Rough figures, taken from calculations and perturbed at random

compound & system & functional & result \\
\hline
monoclinic ZrO2 & complex of a single Sc atom replacing Zr and Mg substituting for Zr at nearest-neighbour separation & approximate HSE06 & ε(-1/-3) referenced to the valence band edge 1.83 eV \\
Hf0.5Zr0.5O2 in hafnia's polar orthorhombic form, with Hf and Zr in alternate (001) planes & V_O-V_Zr pair & approximate HSE06 & -3/-4 ionization level above the VBM 5.43 eV \\